Within ML-DFT-r2SCAN, the Sr-Zn-Sn-Pt compound Sr₄ZnSn₁₂Pt₅ [Im-3] is found to have a plasma frequency of 2.84 eV. the interface between crystalline Ir₃ZrN₄ and a-Al₂O₃ was studied in ML-DFT-r2SCAN (remark: a learned potential made the glass), where its unrelaxed work of separation equals 1.43 J/m². amorphous C72P12Al9Mg7 oxide was studied in ML-DFT-r2SCAN (remark: a learned potential made the glass), where its static dielectric constant equals 4.66. Within ML-DFT-r2SCAN, magnesium cadmium sulfide (MgCd₂S₃) [Cc] (remark: without LO-TO splitting) is found to have a highest zone-center phonon of 341 cm⁻¹.